ML estimates for real and hypothetical materials (not first-principles results):

When cubic rubidium selenide (110) grown on tetragonal AlGaAs₂(100) [zincblende (110)] is calculated with ML-r2SCAN+rVV10 with HSE06 band edges, the valence-band edge of Rb₂Se above that of AlGaAs₂ is -1.3 eV.
We ran ML-r2SCAN+rVV10 with HSE06 band edges on I4/mcm TlInTe2(100) on Pc Ag2ZnSiS4(010) and found that its valence-band edge of TlInTe₂ above that of Ag₂ZnSiS₄ is 0.8 eV.
We ran ML-r2SCAN+rVV10 with HSE06 band edges on rhombohedral Ba₃As₂O₈(0001) grown on monoclinic Ba₂ZnO₃(001), lattice match 2 and found that its valence-band edge of Ba₃As₂O₈ above that of Ba₂ZnO₃ is -1.6 eV.
We ran ML-r2SCAN+rVV10 with HSE06 band edges on orthorhombic rhodium(III) sulfide (100) grown on cubic SiGe(110) and found that its valence-band edge of Rh₂S₃ above that of SiGe is -0.4 eV.
When orthorhombic germanium selenide (100) grown on cubic indium arsenide (111)A is calculated with ML-r2SCAN+rVV10 with HSE06 band edges, the valence-band edge of GeSe above that of InAs is -0.2 eV.
When I4/mmm BaO2(001) on I-4 Cu2ZnSnS4(001) is calculated with ML-r2SCAN+rVV10 with HSE06 band edges, the valence-band edge of BaO₂ above that of Cu₂ZnSnS₄ is -1.3 eV.
We ran ML-r2SCAN+rVV10 with HSE06 band edges on cubic strontium titanate (110) grown on rhombohedral indium monoselenide (0001) and found that its valence-band edge of SrTiO₃ above that of InSe is -1.4 eV.
We ran ML-r2SCAN+rVV10 with HSE06 band edges on P3121 GaPO4(0001) on P21 Te2O5(10-1) and found that its valence-band edge of GaPO₄ above that of Te₂O₅ is -0.5 eV.
We ran ML-r2SCAN+rVV10 with HSE06 band edges on cubic calcium telluride (100) grown on orthorhombic La₂TiO₅(001) and found that its valence-band edge of CaTe above that of La₂TiO₅ is 2.9 eV.
We ran ML-r2SCAN+rVV10 with HSE06 band edges on Amm2 KNbO3(100) on Imma Zn2SnO4(001) [spinel (100)] and found that its valence-band edge of KNbO₃ above that of Zn₂SnO₄ is -1.1 eV.
When P42/mnm SnO2(110) on P212121 Ag2SiO3(010) is calculated with ML-r2SCAN+rVV10 with HSE06 band edges, the valence-band edge of SnO₂ above that of Ag₂SiO₃ is -1.7 eV.
We ran ML-r2SCAN+rVV10 with HSE06 band edges on cubic potassium sulfide (111) grown on BaZn₂Er₂(101̄1) [P3̄m1] (remark: 4f levels left out) and found that its valence-band edge of K₂S above that of BaZn₂Er₂ is -2.6 eV.
We ran ML-r2SCAN+rVV10 with HSE06 band edges on hexagonal BaAgP(101̄0) grown on YNiAs(110) [F4̄3m] and found that its valence-band edge of BaAgP above that of YNiAs is 0.0 eV.
When tetragonal yttrium orthovanadate (100) grown on cubic rubidium hexachloroplatinate (111) is calculated with ML-r2SCAN+rVV10 with HSE06 band edges, the valence-band edge of YVO₄ above that of Rb₂PtCl₆ is -0.4 eV.
We ran ML-r2SCAN+rVV10 with HSE06 band edges on F-43m HoAuSn(110) on R-3c GaF3(0001) (remark: 4f levels left out) and found that its valence-band edge of HoAuSn above that of GaF₃ is 6.6 eV.
We ran ML-r2SCAN+rVV10 with HSE06 band edges on cubic zinc rhodium oxide (100) grown on titanium dioxide (110) [P4₂/mnm] and found that its valence-band edge of ZnRh₂O₄ above that of TiO₂ is 1.0 eV.
When Fm-3m NaI(100) on Pnma BaCl2(001) is calculated with ML-r2SCAN+rVV10 with HSE06 band edges, the valence-band edge of NaI above that of BaCl₂ is 1.5 eV.
We ran ML-r2SCAN+rVV10 with HSE06 band edges on Cmcm Gd3NbO7(100) on P63mc AlN(11-20) (remark: 4f levels left out) and found that its valence-band edge of Gd₃NbO₇ above that of AlN is -1.0 eV.
We ran ML-r2SCAN+rVV10 with HSE06 band edges on tetragonal Ga₂AsP(100) [zincblende (110)] grown on trigonal MgAl₂C₂(0001) and found that its valence-band edge of Ga₂AsP above that of MgAl₂C₂ is 0.0 eV.
When cubic lithium chloride (100) grown on tetragonal Cu₂ZnGeTe₄(001) is calculated with ML-r2SCAN+rVV10 with HSE06 band edges, the valence-band edge of LiCl above that of Cu₂ZnGeTe₄ is -3.2 eV.
We ran ML-r2SCAN+rVV10 with HSE06 band edges on F-43m ZnTe(110) on Pm-3m KMgF3(100) and found that its valence-band edge of ZnTe above that of KMgF₃ is 4.2 eV.
When orthorhombic zinc orthostannate (101) [spinel (111)] grown on cubic strontium fluoride (110), lattice match 2 is calculated with ML-r2SCAN+rVV10 with HSE06 band edges, the valence-band edge of Zn₂SnO₄ above that of SrF₂ is 3.3 eV.
We ran ML-r2SCAN+rVV10 with HSE06 band edges on orthorhombic Sr₃As₄(010) grown on tetragonal Na₂HgO₂(001) and found that its valence-band edge of Sr₃As₄ above that of Na₂HgO₂ is 1.9 eV.
We ran ML-r2SCAN+rVV10 with HSE06 band edges on orthorhombic chromium sulfide bromide (001) grown on cubic lead selenide (110) and found that its valence-band edge of CrSBr above that of PbSe is -1.7 eV.
When P63/mmc WS2(0001) on Ibam Ba2ZnSb2(010) is calculated with ML-r2SCAN+rVV10 with HSE06 band edges, the valence-band edge of WS₂ above that of Ba₂ZnSb₂ is -1.2 eV.
When orthorhombic Sr₃GeO(100) grown on cubic gallium arsenide (110) is calculated with ML-r2SCAN+rVV10 with HSE06 band edges, the valence-band edge of Sr₃GeO above that of GaAs is 0.6 eV.
When tetragonal cadmium germanium arsenide (110) grown on hexagonal silicon nitride (0001) is calculated with ML-r2SCAN+rVV10 with HSE06 band edges, the valence-band edge of CdGeAs₂ above that of Si₃N₄ is 1.0 eV.
When cubic potassium chloride (100) grown on orthorhombic tin monosulfide (100) is calculated with ML-r2SCAN+rVV10 with HSE06 band edges, the valence-band edge of KCl above that of SnS is -2.7 eV.
When cubic cuprous oxide (111) grown on rhombohedral RbPrSe₂(101̄4) is calculated with ML-r2SCAN+rVV10 with HSE06 band edges (remark: 4f levels left out), the valence-band edge of Cu₂O above that of RbPrSe₂ is 0.5 eV.
We ran ML-r2SCAN+rVV10 with HSE06 band edges on monoclinic dicopper tin trisulfide (010) grown on cubic calcium oxide (100) and found that its valence-band edge of Cu₂SnS₃ above that of CaO is 1.6 eV.
We ran ML-r2SCAN+rVV10 with HSE06 band edges on P21/c Ag2SiS3(10-1) on I-42d CuGaTe2(110) and found that its valence-band edge of Ag₂SiS₃ above that of CuGaTe₂ is -1.3 eV.
We ran ML-r2SCAN+rVV10 with HSE06 band edges on silicon carbide (110) [F4̄3m] grown on cubic indium antimonide (110) and found that its valence-band edge of SiC above that of InSb is -1.3 eV.